Estimates for ideal, clean interfaces

Ti(0001) on top of La-ended La<sub>2</sub>SiO<sub>5</sub>(010) by ML-estimated r²SCAN+rVV10 (remark: this method failed a lab check: a work of adhesion's change between two substrates) => ideal work of separation 1.84 J m⁻²
tetragonal WSi<sub>2</sub>(110)/corundum-type Mg<sub>4</sub>Nb<sub>2</sub>O<sub>9</sub>(0001) by ML-estimated r²SCAN+rVV10 (remark: this method failed a lab check: work of separation) => ideal work of separation 0.87 J m⁻²
hexagonal CuS(0001)/tetragonal Sr<sub>3</sub>Ti<sub>2</sub>O<sub>7</sub>(001) by ML-estimated r²SCAN+rVV10 (remark: this method failed a lab check: work of separation) => ideal work of separation 0.8 J m⁻²
tetragonal BaTe<sub>3</sub>(001)/cubic SrTiO<sub>3</sub>(100) by ML-estimated r²SCAN+rVV10 => ideal work of separation 0.4 J m⁻²
Fe(110) on top of Ni<sub>2</sub>Si(100) by ML-estimated r²SCAN+rVV10 (remark: this method has passed no lab check, and failed one on pairs that react) => ideal work of separation 4.31 J m⁻²
orthorhombic PtGe(011)/cubic SrMg(111) by ML-estimated r²SCAN+rVV10 => ideal work of separation 2.5 J m⁻²
tetragonal Sr<sub>2</sub>ZnN<sub>2</sub>(001)/cubic CaTe(100) by ML-estimated r²SCAN+rVV10 => ideal work of separation 0.54 J m⁻²
Al(001) on top of Y-ended YB<sub>2</sub>(0001) by ML-estimated r²SCAN+rVV10 (remark: this method has passed no lab check, and failed one on pairs that react) => ideal work of separation 2.67 J m⁻²
β-Mo<sub>2</sub>N(100)/cubic YPd<sub>3</sub>(100) by ML-estimated r²SCAN+rVV10 => ideal work of separation 3.82 J m⁻²
rutile RuO<sub>2</sub>(100)/L10 MnPt(110) by ML-estimated r²SCAN+rVV10 => ideal work of separation 2.72 J m⁻²
orthorhombic CaTiO<sub>3</sub>(010)/tetragonal WO<sub>3</sub>(001) by ML-estimated r²SCAN+rVV10 => ideal work of separation 0.59 J m⁻²
tetragonal BaMoO<sub>4</sub>(001)/tetragonal Ba<sub>2</sub>OTe(001) by ML-estimated r²SCAN+rVV10 => ideal work of separation 0.39 J m⁻²
rhombohedral PdCoO<sub>2</sub>(0001)/monoclinic ZnAs<sub>2</sub>(100) by ML-estimated r²SCAN+rVV10 (remark: this method failed a lab check: work of separation) => ideal work of separation 2.58 J m⁻²
fcc Al(111)/cubic RhSi(110) by ML-estimated r²SCAN+rVV10 => ideal work of separation 2.12 J m⁻²
tetragonal CuAl<sub>2</sub>(101)/cubic Mo<sub>3</sub>Ga(100) by ML-estimated r²SCAN+rVV10 => ideal work of separation 4.32 J m⁻²
hexagonal WSe<sub>2</sub>(0001)/trigonal Pd<sub>3</sub>P<sub>2</sub>S<sub>8</sub>(0001) by ML-estimated r²SCAN+rVV10 => ideal work of separation 0.16 J m⁻²